Estimates, from a fitted model

For each compound: ML-estimated highest phonon frequency ω_max [meV]; ML-estimated thermal conductivity [W/mK]; ML-estimated shear modulus [GPa]
Rb₂LiInCl₆ (rubidium lithium indium chloride): 39.7, 0.8, 11.4
Cs₆Li₃Y₄I₂₁ (cesium lithium yttrium iodide): 25.2, 0.42, 6.9
K8Mo3PdBr4Cl18: 47.0, 0.75, 7.5
MnHS₂: 218, 3.2, 18.9
Tl₂PtO₃ (thallium platinum oxide) [Pnma, orthorhombic]: 69.4, 2.7, 18.3
Cs2NaSmF6 [Fm-3m]: 55.6, 1.0, 19.0
HgHSF: 225, 0.66, 9.5
ErIr₂Si₂C: 96.9, 12, 76
LiFeC₂ (lithium iron carbide): 158, 14, 63
cobaltic chloride: 47.3, 1.9, 13.6
Mn3Si2Se6: 64.9, 3.1, 19.4
Cs₃Li₄Co₅Cl₁₇ (cesium lithium cobalt chloride): 47.6, 0.9, 9.1
Hg₀.₈Pt₀.₂N₂ (mercury platinum nitride): 176, 3.8, 20.3
ClH₄F: 347, 2.2, 3.23
ZnPr₂O₄ (zinc praseodymium oxide): 72.1, 2.8, 58
KSb₂Tl [Cmcm, orthorhombic]: 20.7, 0.8, 10.9
VP₂O₅: 151, 4.6, 27.5
VSiCu2O9 [P4/ncc]: 132, 3.6, 24.4
Bi₂O (bismuth oxide): 35.4, 8, 20.6
RbAuB₂ (rubidium gold boride) [P4/mmm, tetragonal]: 160, 10, 22.4
BeAl1.9917Cr0.0067Co0.0002Fe0.0014O4: 111, 29, 161
P3Pb2Se5O18 [Pnma]: 133, 1.4, 24.7
Ga₀.₃In₂.₇Te₃As: 27.6, 1.2, 16.6
AgCl₀.₉I₀.₁: 19.1, 0.41, 7.5